Predictions of a model fitted to DFT for materials that may not exist:

[ML-r2SCAN] titanium gold silicide TiAu3Si23 (Pm-3n, cubic): estimated electronic band gap = 0.00 eV
[ML-r2SCANh] KTaSb2O6 (Pc, monoclinic): estimated electronic band gap = 3.42 eV
[ML-r2SCAN] titanium indium tin oxide Ti7In3SnO5 (P-1, triclinic): estimated electronic band gap = 0.00 eV
[ML-r2SCAN] intermetallic Ba2NiRh (Pmm2, orthorhombic): estimated electronic band gap = 0.00 eV